Estimates, from a fitted model

# ML-estimated bulk modulus B [GPa]; ML-estimated Young modulus [GPa]
Rb2PCl4O4 12 13.2
NaYb0.7Er0.3Se2 46 62
Na8TiO6 60 85
Pb0.11Ba0.89BiO2I 35 44.3
Ga6O10N 160 165
Yb0.75Ho0.25 19 27.8
MnAgAs 69 73
AsCePt 100 114
BaZnSi2O6 (C2/c) 75 106
Cd(BO)2 48 75
ordered In0.2Ga0.8Sb (R3m) 55 73
VB4 240 540
Hf4P 140 202
Co1.692SnRh0.108 160 176
Nb3.89Ge0.11 180 95
SrSb2 33 48.7